Machine-learning estimates, not calculations

Calculations on arsenic replacing an aluminum atom next to an oxygen interstitial in α-Al2O3 with estimated HSE06 yield a binding energy of the +2 complex of 0.02 eV.